Surrogate-model predictions

Within ML-r2SCAN+rVV10, the cubic BaSnO$_3$ (100)/cubic CsBr (110) interface is found to have a work of separation W$_{sep}$ of 0.7 J/m2.